ML estimates for possibly hypothetical materials (not simulated directly)

## LaInO3/K0.5Na0.5Ta0.5Nb0.5O3 on Sr0.5Ca0.5HfO3(001)
an ML model of a dielectric-dependent hybrid with spin–orbit coupling results
remark: this method failed a lab check
hole barrier from the first layer into the second: 0.04 eV

## Co$_2$O$_{12}$P$_4$S$_3$Y (space group Pc)
ML-hybrid DFT (HSE06) results
electronic permittivity: 3.07